Rough figures, taken from calculations and perturbed at random

Calculations on a complex of a Si-on-Hf substitution and the Cu interstitial (Si_Hf–Cu_i) in baddeleyite-type hafnium oxide with approximate HSE06 yield an E_bind (energy cost of separating the pair) for Si_Hf^0 + Cu_i^+ ⇌ (Si_Hf–Cu_i)^+ of 0.9 eV.
With approximate r2SCAN, we obtain for Ni interstitial migration in corundum alumina (q = 0) a migration barrier for 3D diffusion of 1.72 eV.